Approximate values: calculated results with some random noise added.

Note on Mn migration by the interstitial mechanism in SiC (F-43m, 3C, charge +2, unpaired electrons: 5): migration barrier (in all three dimensions) with approximate DFT-r2SCAN is about 2.51 eV.
Applied to diffusion of interstitial Mn in LiTaO₃ (R3c, rhombohedral, 3+ charge state, unpaired electrons: 4), approximate DFT-r2SCAN gives the migration barrier (within the (0 0 1) plane) as 1.7 eV.
Property: migration barrier (within the (0 0 1) plane); system: Mn migration by the interstitial mechanism in YOF (R-3m, rhombohedral, charge +2, unpaired electrons: 5) (remark: In r2SCAN the search met a form with two or more host atoms on other elements' sites, 2.6 eV under the path's top); approximate DFT-r2SCAN value: about 3.03 eV.
Next is Cu migration by the interstitial mechanism in ZnS (F-43m, zinc-blende, charge +1), where approximate DFT-HSE06 puts the migration barrier (in all three dimensions) at about 0.28 eV.
Question: For v_S-mediated N_S diffusion in WS₂ (P6₃/mmc, bulk 2H, 1- charge state), what is the migration barrier (within the (0 0 1) plane) in approximate DFT-HSE06? Answer: about 3.12 eV.
The short answer is that the approximate DFT-r2SCAN migration barrier (in all three dimensions) for diffusion of interstitial Cu in Si (Fd3̄m, diamond-cubic, neutral charge state, unpaired electrons: 1) (remark: At the lowest form or the saddle a carrier is only weakly bound, and spreads over much of the supercell) is about 0.1 eV.
We consider diffusion of interstitial Au in LaAlO₃ (R3̄c, rhombohedral, 1- charge state), for which the approximate DFT-r2SCAN migration barrier (within the (1 -1 2) plane) is 0.92 eV.
The predicted migration barrier (in all three dimensions) for diffusion of interstitial Pt in Sc₂O₃ (Ia3̄, bixbyite, 2+ charge state), using approximate DFT-HSE06, is about 1.27 eV.
Within the approximate DFT-r2SCAN approximation, the migration barrier (along [0 0 1]) for In migration by the vacancy mechanism in ZrO2 (P21/c, monoclinic, on Zr's site, paired with a vacancy of Zr, charge -5) (remark: The guest and the vacancy have formal charges of one sign, so they may repel, and be kept together only by the definition) takes the value about 2.02 eV.
As for v_O-mediated C_O diffusion in SiO₂ (P3₂21, α-quartz, neutral charge state, unpaired electrons: 2) (remark: The r2SCAN search in the smaller supercell gave a path whose top lies 0.2 eV above this path's highest saddle in that same cell), the migration barrier (in all three dimensions) with approximate DFT-r2SCAN comes out at about 3.9 eV.
In the case of diffusion of interstitial Cu in La₂O₃ (P3̄m1, hexagonal, 2+ charge state, unpaired electrons: 1) (remark: The lowest form's or the saddle's largest moves, in the smaller cell and then in HSE06, add up to over 0.8 Å, so HSE06's value is less sure), the migration barrier (within the (0 0 1) plane) from approximate DFT-HSE06 is about 0.04 eV.
For v_Zn-mediated Al_Zn diffusion in ZnS (F4̄3m, zinc-blende, 1- charge state), approximate DFT-HSE06 gives the migration barrier (in all three dimensions) as about 1.42 eV.
For the migration barrier (in all three dimensions) of S migration by the vacancy mechanism in Y2O3 (Ia-3, bixbyite, on O's site, paired with a vacancy of O, charge 0) (remark: At the highest saddle the closed shell isn't the lowest electronic state), approximate DFT-HSE06 yields 2.78 eV.
Our approximate DFT-HSE06 estimate of the migration barrier (in all three dimensions) for v_O-mediated S_O diffusion in LaAlO₃ (R3̄c, rhombohedral, 2+ charge state) is 0.73 eV.
We report the approximate DFT-r2SCAN migration barrier (in all three dimensions) for diffusion of interstitial Pd in GaSb (F4̄3m, zinc-blende, neutral charge state) as about 0.55 eV.
With approximate DFT-r2SCAN, the migration barrier (along [1 2 -1]) for B migration by the interstitial mechanism in LiTaO3 (R3c, rhombohedral, charge +3) is about 1.3 eV.
The migration barrier (along [0 1 0]) that approximate DFT-HSE06 assigns to Ga migration by the vacancy mechanism in ZrO2 (P21/c, monoclinic, on Zr's site, paired with a vacancy of Zr, charge -5) (remark: The guest and the vacancy have formal charges of one sign, so they may repel, and be kept together only by the definition) is 2.8 eV.
